| formula | symmetry | system | theory | remark | result |
|---|---|---|---|---|---|
| CdGaSbS | R3m | N on S's site | ML-r2SCAN+rVV10 with HSE06 band edges | further charges may be stable | (0/−) CTL above the VBM 0.01 eV |
| VNb4S4 (01-15) | R3m | - | ML-r²SCAN | - | surface formation energy 1.23 J/m² |
| Sr2Au6Ge | P-3m1 | - | ML-r²SCAN | - | plasma energy 4.76 eV |
| CaTiTeO6 | P312 | N_O | ML-HSE | further charges may be stable | (0/−) CTL above the VBM 2.57 eV |
| W2La (0001) | P-31m | - | ML-r²SCAN | - | work function Φ 2.52 eV |
| Y4Mn4Nb3Si8Ru | I-4m2 | - | ML-r²SCAN | - | ΔHf -0.69 eV per atom |
| V4GaC3 | P63/mmc | Va_C⁰, C-rich | ML-r²SCAN | - | formation enthalpy 0.64 eV |
| Ni3B on AlGaN2(0001) | - | - | ML-r2SCAN with HSE06 band edges | this method failed a lab check | electron injection barrier 2.07 eV |
| YH4TlZnP2O7·3H2O | Cc | - | ML-r2SCAN+U | - | ΔHf -1.63 eV per atom |
| CsSn2I5 | C2/m | - | ML-r2SCAN+rVV10 | - | hole effective mass mp* 0.33 m0 |
| Gd2MgO4 | I4/mmm | - | ML-r²SCAN | - | ε∞ 4.30 |
| NaAlTe2 | C2/c | - | ML-r²SCAN | without LO-TO splitting | highest optical phonon frequency at Γ 354 1/cm |